These calculated values have been blurred a little, so none is exact.

Within approximate r2SCAN (Ansatz, on a learned potential's structure, mesh ang: 32), the average segregation energy per defect for a 2-fold supercell of the ruthenium (10-12) grain boundary co-doped with carbon (interstitial site 3) and boron (loose substitutional site) comes to -0.36 eV.
Turning to Ca substituting for Ga next to Ge substituting for Ga in β-Ga2O3, the approximate HSE binding energy E_b for Fermi level at the host's own trapped hole's level (positive means attraction) amounts to about 0.1 eV.
For reference, the approximate r2SCAN (VASP, relaxed) ΔΦ_Bn for sample 3 of Si0.5Ge0.5 contacted by amorphous Ti0.33(Si,Ge)0.67 with the Si atom at site 1 of plane 3 (adjacent to 1 Ge and 3 Si) replaced by B is about 0.81 eV.
Result for the aluminum phosphide (110)/magnesium fluoride (100) interface, approximate r2SCAN+rVV10 level, work of interfacial separation: about 0.66 J m⁻².
The approximate HSE number for the metastable charge-state transition level (+/0) referenced to the VBM of Ag on Zn's site next to S on O's site in wurtzite ZnO (P63mc) is about 0.66 eV.
For reference, the approximate HSE charge-state transition level (4+/2+) under the CBM for Se substituting for P next to a P vacancy defect in zinc-blende InP (F-43m) (remark: at or just beyond a band edge in HSE06) is about 1.7 eV.
Method: approximate HSE06 (Ansatz, unrelaxed, spin orbit: False); property: ΔΦ_Bn; structure: the Sn dopant occupying Si site 1 in plane 1 of an amorphous Ti0.50Si0.50 contact to Si (3 Ti and 3 Si nearest neighbors, sample 11); value: about -0.1 eV.
Question: For C substituting for O next to Ti substituting for Hf in polar orthorhombic HfO2 (Pca21) (remark: the host may rearrange around C_O–Ti_Hf(+4)), what is the charge-state transition level (4+/2+) referenced to the VBM in approximate HSE? Answer: about 2.08 eV.
